Task: estimate the ML-r2SCAN+rVV10, averaged at 300 K result for ScGePO6 (space group P312).
Answer: mean hole mass 2.71 mₑ

Task: estimate the ML-HSE06 result for MgMn2Sb2(10-11) (space group P-3m1) (from the bulk band edges).
Answer: ionization energy 4.31 eV

Task: estimate the ML-HSE06 result for Mg18Cr3PoPd6 (space group Amm2).
Answer: predicted band gap 0.00 eV

Task: estimate the ML-HSE06 with spin–orbit coupling result for the AlxGa1−xSb (x = 0.6875)/InxAl1−xP (x = 0.5) interface on GaAs(001) (remark: this method failed a lab check).
Answer: electron barrier from the first layer into the second 0.12 eV